Properties predicted by machine learning for possibly hypothetical materials:

We ran ML-r2SCAN on La4GaCoN6 in Immm and found that its G-modulus is 75 GPa.